| Crystal | Space group | System | Theory | Surface energy [J/m2] |
|---|---|---|---|---|
| Sc3Pt | P63/mmc | (11-20) surface | ML-DFT (r2SCAN) | 1.26 |